formula & symmetry & system & theory & remark & ionization energy [eV] \\
\hline
K2O (potassium oxide) & P42/mnm & (110) surface plane & ML-DFT-r2SCAN & - & 1.8 \\
K2 S4 Sb1 Tl1 & I-42m & (103) surface plane & ML-DFT-r2SCAN & - & 4.8 \\
CdP2 (cadmium diphosphide) & C2/c & (11-1) surface plane & ML-DFT-r2SCAN & - & 4.7 \\
Er1 Se3 Tl3 & P21/m & (001) surface plane & ML-r2SCAN+rVV10 & 4f levels left out & 4.4 \\
Na2SO4 (sodium sulfate) & R-3m & (01-18) surface plane & ML-DFT-r2SCAN & - & 6.2 \\
Na2ZrTe3 & C2/m & (110) surface & ML-r2SCAN+D4 & - & 4.6 \\
Cd1 Ga38 N39 Sb1 Si1 & I-42m & (102) surface plane & ML-DFT-r2SCAN & - & 5.1 \\
P2O5 (phosphorus pentoxide) & C2/c & (10-1) surface plane & ML-DFT-PBEsol & - & 8.4 \\
N4 Si2 Sn1 & I-43d & (110) surface plane & ML-DFT-r2SCAN & - & 5.9 \\
C2 Ge2 In1 N1 & Cmc21 & (110) surface plane & ML-DFT-r2SCAN & - & 5.3 \\
Ga3 Sb1 Te3 & Cm & (110) surface plane & ML-DFT-r2SCAN & - & 5.1 \\
Bi3 Ga1 O6 & Ia-3 & (111) surface plane & ML-r2SCAN+rVV10 & - & 5.2 \\
Fe3O3N & R-3m & (0001) surface & ML-DFT-r2SCAN & - & 5.7 \\
Hf1 O5 W1 & Cc & (101) surface plane & ML-DFT-r2SCAN & - & 7.6 \\
BaCa4O5 & R-3m & (10-17) surface & ML-DFT-r2SCAN & - & 3.7 \\
TlPaO4 & P2/c & (010) surface & ML-DFT-r2SCAN & - & 6.8 \\
CaCdTe2 & P-421m & (001) surface & ML-DFT-r2SCAN & - & 5.4 \\
O10 Ra1 W3 & P21/c & (031) surface plane & ML-DFT-r2SCAN & - & 7.4 \\
Bi4 Fe2 O8 Se1 & P4/mmm & (001) surface plane & ML-r2SCAN+rVV10 & - & 5.2 \\
B3 Na2 O8 Sb1 & P21/c & (010) surface plane & ML-DFT-r2SCAN & - & 6.1 \\
P2 Si1 Sr1 & P212121 & (010) surface plane & ML-r2SCAN+rVV10 & - & 4.2 \\
F13 N1 O2 U2 & P-1 & (112) surface plane & ML-r2SCAN+rVV10 & - & 9.9 \\
Cu2ZnSnS4 & Pmn21 & (110) surface & ML-DFT-r2SCAN & - & 5.1 \\
Ca2VN3 & Cmce & (100) surface & ML-DFT-r2SCAN & - & 2.9 \\